Machine-learning estimates, not calculations

Task: estimate the ML-estimated hybrid DFT (HSE06) result for the zinc–potassium complex (Zn_Ga–K_Ga) in wurtzite gallium nitride.
Answer: binding energy (positive if they attract) (K_Ga(-2) + Zn_Ga(-1) → K_Ga–Zn_Ga(-3)) -0.8 eV

Q: What does ML-predicted hybrid DFT (HSE06) give for Te on O's site next to interstitial vanadium (V, which isn't a vacancy) in monoclinic ZrO2 (space group P21/c)?
A: The binding energy (positive if they attract) (Te_O(-1) + vanadium_i(-1) → Te_O–vanadium_i(-2)) is 0.77 eV.

Q: What does ML-predicted hybrid DFT (HSE06) give for the potassium–arsenic complex (K_Al–As_N) in wurtzite aluminum nitride (space group P6₃mc, no. 186)?
A: The binding energy (positive if they attract) (As_N(0) + K_Al(-1) → As_N–K_Al(-1)) is 1.23 eV.

Q: What does ML-estimated hybrid DFT (HSE06) give for the hydrogen–manganese complex (Hᵢ–Mn_Hf) in monoclinic hafnia?
A: The binding energy (positive if they attract) (Mn_Hf(-2) + H_i(+1) → Mn_Hf–H_i(-1)) is 1.04 eV.

Q: What does ML-predicted hybrid DFT (HSE06) give for the barium–silver complex (Ba_Zn–Ag_Zn) in IGZO (space group P2/m, no. 10) (long-range-ordered alloy)?
A: The binding energy (positive if they attract) (Ag_Zn(+1) + Ba_Zn(+1) → Ag_Zn–Ba_Zn(+2)) is 0.09 eV.

Q: What does ML-predicted hybrid DFT (HSE06) give for the lithium–hafnium complex (Li_Si–Hf_Si) in alpha-quartz silica (space group P3₂21, no. 154)?
A: The binding energy (positive if they attract) (Hf_Si(0) + Li_Si(0) → Hf_Si–Li_Si(0)) is 1.72 eV.

Task: estimate the ML-predicted hybrid DFT (HSE06) result for the fluorine–carbon complex (Fᵢ–Cᵢ) in monoclinic gallium(III) oxide.
Answer: binding energy (positive if they attract) (C_i(+2) + F_i(-1) → C_i–F_i(+1)) 1.59 eV

Task: estimate the ML-predicted hybrid DFT (HSE06) result for the magnesium–lithium complex (Mg_Al–Li_Al) in alpha-aluminum oxide.
Answer: binding energy (positive if they attract) (between neutral defects) 0.87 eV

Q: What does ML-estimated hybrid DFT (HSE06) give for the carbon–tantalum complex (Cᵢ–Ta_In) in zinc-blende indium phosphide?
A: The binding energy (positive if they attract) (Ta_In(+2) + C_i(0) → Ta_In–C_i(+2)) is 0.62 eV.

Task: estimate the ML-predicted hybrid DFT (HSE06) result for K on Zn's site next to a vacancy of Zn in zinc-blende ZnSe (space group F-43m).
Answer: binding energy (positive if they attract) (between neutral defects) 1.35 eV

Task: estimate the ML-hybrid DFT (HSE06) result for the vacancy–phosphorus complex (V_As–P_As) in c-boron arsenide.
Answer: binding energy (positive if they attract) (P_As(0) + v_As(0) → P_As–v_As(0)) 0.27 eV

Task: estimate the surrogate hybrid DFT (HSE06) result for the vacancy–potassium complex (V_Mg–K_Mg) in magnesium oxide (space group Fm3̄m, no. 225).
Answer: binding energy (positive if they attract) (K_Mg(-1) + v_Mg(-1) → K_Mg–v_Mg(-2)) 0.86 eV